Estimated by a model fitted to DFT

## ZrAl$_{3}$(001) [I4/mmm] deposited on Hf(10$\bar{1}$1) [P6$_{3}$/mmc]
ML-estimated r2SCAN+rVV10 results
work per unit area to separate the interface into two free surfaces: 3.85 J m-2

## Pt(110) [Fm$\bar{3}$m] deposited on MnAl(201) [P4/mmm]
ML-estimated r2SCAN+rVV10 results
work per unit area to separate the interface into two free surfaces: 5.5 J m-2

## NdCd(110) [Pm$\bar{3}$m] deposited on CoSi$_{2}$(110) [Fm$\bar{3}$m]
ML-estimated r2SCAN+rVV10 results
work per unit area to separate the interface into two free surfaces: 3.12 J m-2

## Fm-3m Cu(111) on Fm-3m Mg2Ge(110)
ML-estimated r2SCAN+rVV10 results
remark: this method failed a lab check: work of separation
work per unit area to separate the interface into two free surfaces: 2.17 J m-2

## MoO$_{2}$(101) [P4$_{2}$/mnm] deposited on As(0001) [R$\bar{3}$m]
ML-estimated r2SCAN+rVV10 results
work per unit area to separate the interface into two free surfaces: 0.74 J m-2

## LuMg(110) [Pm$\bar{3}$m] deposited on ZrB$_{2}$(10$\bar{1}$1) [P6/mmm]
ML-estimated r2SCAN+rVV10 results
work per unit area to separate the interface into two free surfaces: 3.08 J m-2

## P4/nmm LaOCl(001) on F-43m CuI(110)
ML-estimated r2SCAN+rVV10 results
work per unit area to separate the interface into two free surfaces: 0.25 J m-2

## Pt$_{2}$Ge$_{3}$(100) [Pnma] deposited on MnPd(110) [P4/mmm]
ML-estimated r2SCAN+rVV10 results
work per unit area to separate the interface into two free surfaces: 2.71 J m-2

## ThRh$_{3}$(110) [Pm$\bar{3}$m] deposited on ScPt(110) [Pm$\bar{3}$m]
ML-estimated r2SCAN+rVV10 results
work per unit area to separate the interface into two free surfaces: 3.92 J m-2

## Cu(100) [Fm$\bar{3}$m] deposited on Nb$_{5}$Si$_{3}$(110) [I4/mcm]
ML-estimated r2SCAN+rVV10 results
work per unit area to separate the interface into two free surfaces: 3.57 J m-2

## MgPd(110) [Pm$\bar{3}$m] deposited on La$_{2}$O$_{3}$(110) [Ia$\bar{3}$]
ML-estimated r2SCAN+rVV10 results
remark: this method failed a lab check: work of separation
work per unit area to separate the interface into two free surfaces: 1.07 J m-2

## Ti(10$\bar{1}$1) [P6$_{3}$/mmc] deposited on MgO(100) [Fm$\bar{3}$m]
ML-estimated r2SCAN+rVV10 results
remark: this method failed a lab check: work of separation
work per unit area to separate the interface into two free surfaces: 1.59 J m-2

## La(001) on TaN(110) (rock salt structure)
ML-estimated r2SCAN+rVV10 results
remark: this method has passed no lab check, and failed one on pairs that react
reversible work per unit area to separate the interface into two free surfaces: 3.18 J m-2

## Ru(0001) on a W$_{2}$C(101) (ζ-Fe2N structure) substrate
ML-estimated r2SCAN+rVV10 results
remark: this method has passed no lab check, and failed one on pairs that react
reversible work per unit area to separate the interface into two free surfaces: 4.87 J m-2

## PtTe(0001) [R$\bar{3}$m] deposited on Ag$_{2}$SiS$_{3}$(10$\bar{1}$) [P2$_{1}$/c]
ML-estimated r2SCAN+rVV10 results
remark: this method failed a lab check: work of separation
work per unit area to separate the interface into two free surfaces: 0.35 J m-2

## P63/mmc CrSb(0001) on P6/mmm YCu5(0001)
ML-estimated r2SCAN+rVV10 results
work per unit area to separate the interface into two free surfaces: 2.19 J m-2

## LiGa(111) [Fd$\bar{3}$m] deposited on SnO(001) [P4/nmm]
ML-estimated r2SCAN+rVV10 results
remark: this method failed a lab check: work of separation
work per unit area to separate the interface into two free surfaces: 0.39 J m-2

## Hf$_{3}$Ge$_{2}$(100) [P4/mbm] deposited on BeSe(110) [F$\bar{4}$3m]
ML-estimated r2SCAN+rVV10 results
remark: this method failed a lab check: work of separation
work per unit area to separate the interface into two free surfaces: 1.24 J m-2

## Mo$_{2}$N(100) [I4$_{1}$/amd] deposited on CoGe$_{2}$(201) [Cmce]
ML-estimated r2SCAN+rVV10 results
work per unit area to separate the interface into two free surfaces: 2.74 J m-2

## GeTe(11$\bar{2}$0) [R3m] deposited on Ba$_{3}$SiO$_{5}$(112) [I4/mcm]
ML-estimated r2SCAN+rVV10 results
work per unit area to separate the interface into two free surfaces: 0.43 J m-2

## NdPdBi(100) [F$\bar{4}$3m] deposited on HfO$_{2}$(10$\bar{1}$) [P2$_{1}$/c]
ML-estimated r2SCAN+rVV10 results
work per unit area to separate the interface into two free surfaces: 1.25 J m-2

## I-42d ZnSnAs2(110) on F-43m TiPtGe(110)
ML-estimated r2SCAN+rVV10 results
work per unit area to separate the interface into two free surfaces: 2.49 J m-2

## Nb$_{2}$AlC(0001) [P6$_{3}$/mmc] deposited on SrGa$_{2}$Te$_{4}$(010) [Cccm]
ML-estimated r2SCAN+rVV10 results
remark: this method failed a lab check: work of separation
work per unit area to separate the interface into two free surfaces: 1.46 J m-2

## Pd(001) on a TaC(110) (rock salt structure) substrate
ML-estimated r2SCAN+rVV10 results
remark: this method has passed no lab check, and failed one on pairs that react
reversible work per unit area to separate the interface into two free surfaces: 4.37 J m-2

## SmSI(0001) [R$\bar{3}$m] deposited on La$_{2}$O$_{2}$Te(103) [I4/mmm]
ML-estimated r2SCAN+rVV10 results
work per unit area to separate the interface into two free surfaces: 0.37 J m-2

## AgMg(110) on a Ta$_{2}$Si(112) (CuAl2 structure) substrate
ML-estimated r2SCAN+rVV10 results
remark: this method has passed no lab check, and failed one on pairs that react
reversible work per unit area to separate the interface into two free surfaces: 2.34 J m-2

## CaZnF$_{4}$(001) [I4$_{1}$/a] deposited on SeO$_{2}$(100) [P4$_{2}$/mbc]
ML-estimated r2SCAN+rVV10 results
work per unit area to separate the interface into two free surfaces: 0.5 J m-2

## Ti$_{3}$AlC(110) [Pm$\bar{3}$m] deposited on Pd$_{3}$Sn(100) [Pm$\bar{3}$m]
ML-estimated r2SCAN+rVV10 results
work per unit area to separate the interface into two free surfaces: 4.54 J m-2

## FeNi$_{3}$(110) [Pm$\bar{3}$m] deposited on InGaP$_{2}$(112) [P$\bar{4}$m2] [zincblende (110)]
ML-estimated r2SCAN+rVV10 results
remark: this method failed a lab check: work of separation
work per unit area to separate the interface into two free surfaces: 2.69 J m-2

## Au(110) [Fm$\bar{3}$m] deposited on TiN(100) [Fm$\bar{3}$m]
ML-estimated r2SCAN+rVV10 results
work per unit area to separate the interface into two free surfaces: 1.55 J m-2

## Im-3m Cs(110) on Cmcm SrSn(010)
ML-estimated r2SCAN+rVV10 results
work per unit area to separate the interface into two free surfaces: 0.27 J m-2

## YScO$_{3}$(001) [Pnma] deposited on GdScO$_{3}$(001) [Pnma]
ML-estimated r2SCAN+rVV10 results
work per unit area to separate the interface into two free surfaces: 3.6 J m-2